Rough figures, taken from calculations and perturbed at random

When In migration by the interstitial mechanism in Al2O3 (R-3c) (corundum, charge +1) is calculated with approximate DFT-r2SCAN, the energy barrier for migration along [0 0 1] is 1.43 eV.
We ran approximate DFT-HSE06 on the (N<sub>O</sub>–Al<sub>Ga</sub>) defect complex in monoclinic Ga<sub>2</sub>O<sub>3</sub> and found that its trap level E<sub>t</sub> − E<sub>v</sub> (0/1−) is 2.9 eV.
When hydrogen hopping between interstitial positions in SiO<sub>2</sub> (P3<sub>2</sub>21) (α-quartz, 1- charge state) is calculated with approximate DFT-HSE06, the energy barrier for migration along [0 0 1] is 0.04 eV.
We ran approximate DFT-HSE06 on the (C<sub>i</sub>–P<sub>Si</sub>) defect complex in 4H-SiC and found that its trap level E<sub>t</sub> − E<sub>v</sub> (3+/2+) is 0.47 eV.
When Ca on Al's site next to S on N's site in wurtzite AlN (P63mc) is calculated with approximate DFT-HSE06, the binding energy (isolated defects minus complex) for Ca<sub>Al</sub>[1+] + S<sub>N</sub>[1+] ⇌ (Ca<sub>Al</sub>–S<sub>N</sub>)[2+] is -0.19 eV.
We ran approximate DFT-HSE06 on the (Zr<sub>Hf</sub>–Zr<sub>Hf</sub>) defect complex in monoclinic HfO<sub>2</sub> (P2<sub>1</sub>/c) and found that its binding energy (isolated defects minus complex) for Zr<sub>Hf</sub>[0] + Zr<sub>Hf</sub>[0] ⇌ (Zr<sub>Hf</sub>–Zr<sub>Hf</sub>)[0] is -0.21 eV.
We ran approximate DFT-HSE06 on La on Hf's site next to Sr on Hf's site in HfZrO4 (Pc) (an ordered alloy) and found that its binding energy (isolated defects minus complex) for Fermi energy at the conduction band edge is -0.13 eV.
When N on C's site next to interstitial C in C (Fd-3m) is calculated with approximate DFT-HSE06, the binding energy (isolated defects minus complex) for N<sub>C</sub>[0] + C<sub>i</sub>[0] ⇌ (N<sub>C</sub>–C<sub>i</sub>)[0] is 5.74 eV.
We ran approximate DFT-HSE06 on Au on Si's site next to Ga on Si's site in diamond cubic Si (Fd-3m) and found that its binding energy (isolated defects minus complex) for Au<sub>Si</sub>[1−] + Ga<sub>Si</sub>[1−] ⇌ (Au<sub>Si</sub>–Ga<sub>Si</sub>)[2−] is 0.22 eV.
When the Ga<sub>i</sub> defect in hexagonal GaN is calculated with approximate DFT-HSE06, the trap depth E<sub>c</sub> − E<sub>t</sub> (3+/2+) is 1.39 eV.
We ran approximate DFT-HSE06 on the (N<sub>O</sub>–Mo<sub>In</sub>) defect complex in bixbyite In<sub>2</sub>O<sub>3</sub> (Ia-3) and found that its binding energy (isolated defects minus complex) for Mo<sub>In</sub>[2+] + N<sub>O</sub>[0] ⇌ (Mo<sub>In</sub>–N<sub>O</sub>)[2+] is 2.23 eV.
When the (F<sub>i</sub>–F<sub>O</sub>) defect complex in m-ZrO<sub>2</sub> is calculated with approximate DFT-HSE06 (remark: F_O–F_i can rearrange into a lower defect), the trap level E<sub>t</sub> − E<sub>v</sub> (0/1−) is 5.14 eV.